ML estimates for known or invented materials.

Calculations on a-Co52Si6B42 (at.%) with ML-r²SCAN (remark: a learned potential made the glass) yield an energy of formation of -0.1 eV per atom.

Calculations on a (001)-oriented surface of ZrNiGeAs (space group P4/nmm) with ML-RPBE yield an adsorption energy of atomic oxygen at the GGA-RPBE level of -0.3 eV.

Calculations on amorphous SiO2/HfO2 with a mixed-oxide dipole layer (50% Mg, 50% V) with ML-r²SCAN (remark: a learned potential made the glass; this method failed a lab check; the HfO2 is largely crystalline) yield a threshold-voltage change (ΔV_TH) of -0.20 V.

Calculations on Y2AsI2 (space group P-3m1) with ML-HSE06 yield a predicted band-gap energy of 0.0 eV.

With ML-r²SCAN+D4, we obtain for Ba2Ti7O16 (space group R-3) a bulk elastic modulus of 187 GPa.

Calculations on Na2LiCa2F7 (space group P-1) with ML-r²SCAN (remark: without LO-TO splitting) yield a maximum zone-center phonon frequency (no LO-TO splitting) of 498 cm⁻¹.

Calculations on a (001)-oriented surface of C8H12N2O6 (space group P21/c) (from the bulk band edges) with ML-r²SCAN+rVV10 yield an ionization potential of 6.4 eV.

With ML-r²SCAN, we obtain for the (111) surface of BaBr2 (space group Fm-3m) an ionization potential of 7.0 eV.